However they are worded, all statements below give machine-learned estimates of the named method's results, not calculations or measurements. Some random noise has been added.

The short answer is that the estimated r2SCAN+rVV10 impurity-modified work of separation for Ru(0001)/Nb2O5(111) with Cr at 0.75 monolayer coverage between film and substrate (remark: this method failed a lab check: a work of adhesion's change between two substrates) is about 2.9 J/m^2.
[estimated DFT-HSE06] The binding energy Eb for neutral pair from neutral constituents (energy released on pairing) for the (Cl(O) + Cl(O)) complex in cubic Sc2O3 is 0.02 eV.
System: an interface between Pd2Ge and Si(111) containing the Se_Si substitutional defect (remark: an idealized interface); functional: estimated DFT-r2SCAN; segregation energy per atom (most stable interface position minus a position inside the semiconductor): -1.3 eV.
Next is a Ga(Si)-Br(Ge) pair in zinc-blende SiGe (F-43m, an ordered alloy), where estimated DFT-HSE06 puts the binding energy of the complex for neutral defects (isolated defects minus complex) at 1.93 eV.
Modelling an interface holding 13.4 atoms/nm² of C between Ca(001) and WC-ended W2C(110) (remark: this method has passed no lab check, and failed one on pairs that react) with estimated r2SCAN+rVV10, one finds that the work of separation is 1.78 J/m^2.
For interstitial Zr at the interface of a-Sc0.9Si0.1O1.55 on Ge(100) (remark: an idealized interface; a learned potential made the glass), estimated DFT-r2SCAN gives the segregation energy per atom (most stable interface position minus a position inside the semiconductor) as -6.2 eV.
Q: What is the estimated DFT-HSE06 binding energy (separated minus paired, all defects neutral) for an added Mo atom on top of the layer and one B atom adsorbed on the sheet side by side in ML MoS2? A: 1.8 eV.
This section concerns the Ir(001)/RuB2(110) junction incorporating an amount of S equivalent to 0.83 ML (remark: not checked against measurements), whose relaxed separation work in estimated DFT-r2SCAN is about 1.0 J/m^2.
The estimated DFT-HSE06 number for the binding energy (positive if they attract) (between neutral defects) of the O-C pair (O_Ge–C_i) in zinc-blende Si0.5Ge0.5 (ordered alloy phase) is about 2.8 eV.
The value we adopt for the estimated DFT-r2SCAN work of adhesion (energy per area to part the interface into relaxed surfaces, leaving the impurity where the energy is lower) of a layer of Sn(100) on a substrate of 4H-structured SiC(11-20) with 8.4 F atoms per square nanometre sandwiched between them (remark: not checked against measurements) is about 1.44 J/m^2.
If estimated DFT-r2SCAN is used for substitutional Mg on the Si site at the SiGe(100) face beneath a layer of Pt2Si (ThH2 type) (remark: an idealized interface), the resulting interface segregation energy is about -1.2 eV.
For the complex formed when an interstitial Pt atom joins the vacancy-dopant cluster Ga4V in diamond cubic Si (Fd-3m), the estimated DFT-HSE06 neutral-interstitial binding energy is 3.2 eV.
At the estimated r2SCAN+rVV10 level, the relaxed work of separation (cost per unit area of detaching the film, with the impurity on the more favourable face) for the CuZn(110)/rock salt-structured TaN(001) stack with 1.0e15 atoms/cm² of Mg between the layers (remark: this method has passed no lab check, and failed one on pairs that react) is about 2.3 J/m^2.
The estimated DFT-r2SCAN bulk-to-interface segregation energy for the C_i defect in the interfacial region of Cu (fcc)/Si(110) (remark: an idealized interface) is -1.3 eV.
With exchange and correlation described by estimated DFT-r2SCAN, the best-site segregation energy (interface minus semiconductor interior) for substitutional Ga at the ErSi/SiGe(100) interface (remark: an idealized interface) is -0.2 eV.
The estimated DFT-HSE06 value of the binding energy Eb (energy cost of separating the pair) for neutral defects for Be on Ti's site next to Se on O's site in tetragonal SrTiO3 (I4/mcm) is 1.61 eV.
Method: estimated DFT-HSE06; property: complex binding energy (positive means attraction) for neutral pair from neutral constituents; structure: Sn on Ti's site next to interstitial Sc in rutile TiO2 (P42/mnm); value: 0.20 eV.
The estimated DFT-HSE06 binding energy (positive if they attract) (between neutral defects) for the B-Y pair (B_Ge–Y_Ge) in zinc-blende SiGe (compositionally ordered alloy) is 1.03 eV.
